compound, space group, functional, "abs. cross section per particle volume (small sphere in water, 400–700 nm) [μm²/μm³]"
TiMn2Si2C, P4/mmm, ML-r2SCAN, 14